Predictions of a model fitted to DFT for known or invented materials:

ML-r2SCAN+rVV10 predicts that the hexagonal PtSn(10-10)/rock-salt NdSb(100) interface (remark: this method failed a lab check) has a work of separation of 1.1 J/m2.
ML-r2SCAN+rVV10 predicts that Fm-3m ZrN(100) on R-3m Pt3Te4(0001) (remark: this method failed a lab check) has a work of separation of 1.4 J/m2.
ML-r2SCAN+rVV10 predicts that the wurtz-stannite AgCd2GaS4(100)/rhombohedral RbSmO2(0001) interface (remark: this method failed a lab check) has a work of separation of 0.3 J/m2.
ML-r2SCAN+rVV10 predicts that the orthorhombic AuSn4(001)/cubic RbBr(100) interface (remark: this method failed a lab check) has a work of separation of 0.3 J/m2.
ML-r2SCAN+rVV10 predicts that the tetragonal ZrH2(101)/L12 NbRh3(100) interface (remark: this method failed a lab check) has a work of separation of 3.8 J/m2.
ML-r2SCAN+rVV10 predicts that the tetragonal Sn(110)/rhombohedral AlF3(01-12) interface (remark: this method failed a lab check) has a work of separation of 0.3 J/m2.
ML-r2SCAN+rVV10 predicts that the fcc Ni(100)/orthorhombic NiSi(111) interface, lattice match 4 (remark: this method failed a lab check) has a work of separation of 4.4 J/m2.
ML-r2SCAN+rVV10 predicts that the monoclinic Nb2O5(100)/tetragonal InGaAs2(100) [zincblende (110)] interface (remark: this method failed a lab check) has a work of separation of 0.4 J/m2.
ML-r2SCAN+rVV10 gives the tetragonal BaSrTi2O6(100) [perovskite (110)]/rhombohedral TiNb3O6(10-11) interface (remark: this method failed a lab check) a work of separation of 1.6 J/m2.
ML-r2SCAN+rVV10 predicts that the fcc Pt(111)/monoclinic MnPS3(001) interface (remark: this method failed a lab check) has a work of separation of 0.9 J/m2.
ML-r2SCAN+rVV10 predicts that the tetragonal MoSi2(001)/cubic NaF(100) interface (remark: this method failed a lab check) has a work of separation of 0.4 J/m2.
ML-r2SCAN+rVV10 predicts that the fcc Pd(100)/orthorhombic SnS(100) interface (remark: this method failed a lab check) has a work of separation of 2.0 J/m2.
ML-r2SCAN+rVV10 predicts that P4/nmm ThOTe(001) on P-43m Cu3NbSe4(100) (remark: this method failed a lab check) has a work of separation of 0.6 J/m2.
ML-r2SCAN+rVV10 predicts that the orthorhombic Mo2C(101)/cubic Si(111) interface (remark: this method failed a lab check) has a work of separation of 3.7 J/m2.
ML-r2SCAN+rVV10 predicts that the cubic YNiBi(110)/hexagonal GaN(11-20) interface (remark: this method failed a lab check) has a work of separation of 1.7 J/m2.
ML-r2SCAN+rVV10 gives the rhombohedral B6P(0001)/cubic K2Pt(111) interface (remark: this method failed a lab check) a work of separation of 1.2 J/m2.